Throughout this document, values are a machine-learned model's estimates of what the named functional would produce, not calculations or measurements. Some random noise has been added.

For Ge substituting for In in the first coordination shell of one P atom in place of a host O atom in InGaZnO4, the binding energy (neutral pair relative to its separate neutral parts, positive if bound) expected from ML-estimated HSE06 is 1.3 eV.
For the binding energy (energy released when two neutral defects form a neutral pair) for the defect formed when a single In vacancy captures the Zr_i defect in InP, the ML-estimated HSE06 value is 4.5 eV.
For substitutional Y on the B site with a single Bi atom replacing N as its nearest neighbour in cubic BN, the neutral-pair binding energy expected from ML-estimated HSE06 is -0.91 eV.
Estimated neutral-state binding energy for the 1NN complex of a single Ga vacancy with F occupying one P site in GaP (F-43m) (ML-estimated HSE06): 3.8 eV.
Result for bulk hexagonal BN containing Nb at a site normally held by B and the Si_N substitutional defect as nearest neighbours, ML-estimated HSE06 level, neutral binding energy (referenced to the two isolated neutral defects, positive if pairing is favoured): 5.45 eV.
This section concerns a defect pair in monolayer MoTe2 with one Sc atom adsorbed on the sheet next to an added Hf atom on top of the layer, whose pair binding energy (energy of the isolated neutral defects minus that of the neutral pair) in ML-estimated HSE06 is 1.03 eV.
